Surrogate-model predictions

## tetragonal SnO, Si on Sn's site next to Sn on O's site
ML-predicted HSE06 results
reaction energy gain for Si_Sn(0) + Sn_O(+4) → Si_Sn–Sn_O(+4): 1.15 eV

## fluorite CaF2, nearest-neighbor pair of interstitial O and K substituting for Ca
ML-predicted HSE06 results
reaction energy gain for K_Ca(-1) + O_i(-2) → K_Ca–O_i(-3): -0.4 eV

## polar orthorhombic HfO2, F on O's site next to P on Hf's site
ML-predicted HSE06 results
binding energy (positive if they attract) (F_O(+1) + P_Hf(-1) → F_O–P_Hf(0)): 0.62 eV

## 4H-SiC in P63mc, S_C substitution paired with a Mn atom at an interstitial site
estimated HSE06 results
pair binding energy at total charge +1: 0.87 eV

## wurtzite GaN, Mg_Ga-Na_Ga complex
ML-HSE06 results
pair binding energy (Mg_Ga(-1) + Na_Ga(0) → Mg_Ga–Na_Ga(-1)): 0.25 eV

## diamond, N replacing a C atom next to a F atom at an interstitial site
surrogate HSE06 results
complex binding energy, N_C(+1) + F_i(-1) → N_C–F_i(0): 2.24 eV

## crystalline InGaZnO4, with Ga and Zn ordered in rows, Sn_Zn-Zr_In pair
ML-estimated HSE06 results
binding energy (positive if they attract) (Sn_Zn(+1) + Zr_In(+1) + e⁻ → Sn_Zn–Zr_In(+1)): -0.19 eV

## rutile SnO2, nearest-neighbor pair of the Sn vacancy and substitutional Si on the Sn sublattice
ML-HSE06 results
fixed-charge binding energy for Si_Sn(0) + v_Sn(0) → Si_Sn–v_Sn(0): 1.09 eV

## α-quartz SiO2, Sn on Si's site next to interstitial Cr
ML-predicted HSE06 results
complex binding energy, Sn_Si(0) + Cr_i(0) → Sn_Si–Cr_i(0): 1.58 eV

## wurtzite AlN in P63mc, Nb_Al substitutional defect and Si on the Al sublattice on neighbouring sites
ML-estimated HSE06 results
complex binding energy, Nb_Al(-1) + Si_Al(+1) → Nb_Al–Si_Al(0): 0.76 eV

## diamond cubic Si in Fd-3m, nearest-neighbor pair of Pd in place of one Si atom and a Pd atom occupying a Si site
ML-predicted HSE06 results
fixed-charge binding energy for Pd_Si(0) + Pd_Si(+1) → Pd_Si–Pd_Si(+1): 1.19 eV

## h-BN, beryllium replacing a boron atom next to zinc in place of one boron atom
ML-estimated HSE06 results
binding energy (attraction positive) for Be_B(0) + Zn_B(0) → Be_B–Zn_B(0): 1.1 eV

## zinc-blende InP in F-43m, Zr on In's site next to a vacancy of In
ML-HSE06 results
reaction energy gain for Zr_In(+1) + v_In(-3) → Zr_In–v_In(-2): 1 eV

## cuprite Cu2O, F on O's site next to Na on Cu's site
ML-estimated HSE06 results
binding energy with pair and constituents neutral: 0.47 eV

## beta-Si3N4 in P63/m, nearest-neighbour configuration of the S-on-N substitution and Hf occupying one Si site
ML-estimated HSE06 results
binding energy (positive if they attract) (Hf_Si(0) + S_N(-1) → Hf_Si–S_N(-1)): 1.28 eV

## β-Ga2O3, nearest-neighbor pair of an extra, interstitial nickel atom and a V_Ga vacancy
ML-HSE06 results
reaction energy gain for v_Ga(-3) + Ni_i(+2) → v_Ga–Ni_i(-1): 4.44 eV